formula; space group; system; functional; remark; result
orthorhombic BaLuAuSe3; Cmcm; -; ML-r2SCAN meta-GGA; -; predicted band gap 1.53 eV
film of Co3Mo on a-HfO2; -; -; ML-r2SCAN meta-GGA; a learned potential made the glass; unrelaxed work of separation 2.27 J/m²
non-crystalline As10Ga37Ge18Se35; -; -; ML-r2SCAN with HSE06's shift; "a learned potential made the glass; this method failed a lab check"; predicted Tauc gap 1.02 eV
orthorhombic RbO(011)/rhombohedral RbDyO2(10-14) heterointerface, fit 2; -; -; ML-r2SCAN+rVV10 with HSE06 band edges; 4f levels left out; valence offset (film less substrate) 1.41 eV
tetragonal Ba2Ca3Pd3O8; P4/mmm; -; ML-r2SCAN meta-GGA; without LO-TO splitting; highest zone-center phonon frequency 649 cm-1
monoclinic CoTaO4; P2/c; V_O⁰ defect, under oxygen-rich conditions; ML-r2SCAN meta-GGA; -; formation energy 3.77 eV
orthorhombic Hf3Er3Co4; Amm2; -; ML-r2SCAN meta-GGA; -; plasma frequency 1.84 eV
ZrN(001) (rock salt type)/Tl(0001) interface; -; -; ML-r2SCAN+rVV10; this method failed a lab check; work of separation 1.17 J/m²